Estimated by a model fitted to DFT

| crystal | symmetry | system | method | remark | result |
|---|---|---|---|---|---|
| zirconium orthosilicate | I4_1/amd, No. 141 | Ga_Si–In_Zr center | estimated HSE | - | E_bind (Fermi energy at the valence band edge, energy cost of separating the pair) 0.31 eV |
| bulk 2H-molybdenum(IV) sulfide | - | Ru_i diffusion, charge state +1 | ML-predicted r²SCAN | - | migration barrier 1.1 eV |
| zinc-blende CdTe | F-43m | Mo on Cd's site next to Ni on Cd's site | surrogate HSE | - | E_bind (neutral pair from neutral constituents, energy cost of separating the pair) 0.03 eV |
| cubic scandium(III) oxide | - | Re_Sc–Se_O center | ML-predicted HSE | shallow levels aren't counted | (3+/2+) level relative to the valence band maximum 1.35 eV |
| WS2 | P63/mmc | vanadium migration by the interstitial mechanism, bulk 2H, charge +1 | ML-HSE | - | migration barrier 1.25 eV |
| polar orthorhombic hafnium dioxide | - | N_i diffusion, charge state +3 | ML-estimated r²SCAN | - | migration barrier 0.9 eV |
| boron nitride | F-43m, No. 216 | C_B–Cd_B center | estimated HSE | - | E_bind (neutral pair from neutral constituents, energy cost of separating the pair) 5.33 eV |
| α-quartz silicon dioxide | - | C_O–N_i center | ML-predicted HSE | - | E_bind (neutral pair from neutral constituents, energy cost of separating the pair) 3.53 eV |
| cubic boron arsenide | F-43m, No. 216 | C_As–Li_i center | ML-predicted HSE | - | E_bind (C_As¹⁻ + Li_i¹⁺ -> (C_As–Li_i)⁰, energy cost of separating the pair) 0.73 eV |
| β-silicon nitride | P6_3/m, No. 176 | Mg_Si–P_N center | estimated HSE | - | E_bind (neutral pair from neutral constituents, energy cost of separating the pair) 2.85 eV |
| β-gallia | C2/m, No. 12 | Cl_O–Se_O center | estimated HSE | - | E_bind (Fermi energy at mid-gap, energy cost of separating the pair) 0.04 eV |
| hexagonal lanthanum(III) oxide | P-3m1, No. 164 | Al_La–C_O center | ML-predicted HSE | - | E_bind (neutral pair from neutral constituents, energy cost of separating the pair) 1 eV |